Machine-learning estimates, not calculations

We ran ML-HSE06 on a single Ca atom replacing Hf next to substitutional P on the Hf site in monoclinic HfO2 and found that its pair binding energy at total charge -1 is 1.05 eV.